Approximate values from a learned model for known or invented materials (not simulated directly)

Formula & Functional & Predicted band gap [eV] \\
\hline
wadeite-type Rb$_{2}$TiSi$_{3}$O$_{9}$ & ML-HSE06 & 5.09 \\